Estimates for ideal, clean interfaces

Crystal; Method; Remark; Ideal work of separation [J m-2]
Pm-3m ThRh3(110) on P4/nmm AgLaOS(001); ML-estimated r2SCAN+rVV10; this method failed a lab check: work of separation; 2.45